AlPdAg<sub>2</sub> (I-4m2, tetragonal) by ML-r²SCAN -> reflectivity at 550 nm 67.2 %
Y5BaIn4 (P4/mmm) by ML-r²SCAN -> bulk resistivity times mean free path along the axis where the product is largest 96 ×10⁻¹⁶ Ω m²